Calculated results with some random noise added

When the 0 state of O_C with a neighbouring V_C in 4H-SiC is calculated with approximate HSE06, the hopping barrier for long-range diffusion (within the (0 0 1) plane) is 3.78 eV. When Mo(i) in the +2 charge state in Al2O3 in R-3c (corundum, unpaired electrons: 2) is calculated with approximate HSE06 (remark: 1 of the search's elastic bands or relaxations gave no result, which could hide a lower path), the hopping barrier for long-range diffusion (along [0 0 1]) is 3.79 eV. We ran approximate r2SCAN on N on the O site paired with a O vacancy carrying total charge +1 in GeO2 (rutile) and found that its rate-limiting migration barrier (in all three dimensions) is 2.7 eV.